Predictions of a model fitted to DFT for possibly hypothetical materials (not calculations):

compound	symmetry	method	Abbe no.
CaPd(AlO3)2	R-3	ML-r2SCAN shifted to the HSE06 gap	19